crystal  symmetry  system  theory  isotopically pure lattice thermal conductivity [W/(m K)]
Ag1 Al1 Ba1 F6  P312  evaluated at temperature T = 300 K  ML-r2SCAN  1.21